Rough figures, taken from calculations and perturbed at random

When the Zr-Ba pair (Zr_Hf–Ba_Hf) in monoclinic HfO2 (space group P2_1/c) is calculated with approximate HSE06 hybrid DFT (remark: the host may rearrange around Ba_Hf–Zr_Hf(0); the host may rearrange around Ba_Hf(0)), the pairing energy (energy released on pairing) for neutral pair from neutral constituents is 0.03 eV.
We ran approximate HSE06 hybrid DFT on the Zr-N pair (Zr_Al–N_O) in α-Al2O3 (remark: N_O–Zr_Al(+4) may not be converged; the host may rearrange around N_O–Zr_Al(+4); N_O(+4) may not be converged) and found that its pairing energy (energy released on pairing) for Fermi energy at the valence band edge is -0.43 eV.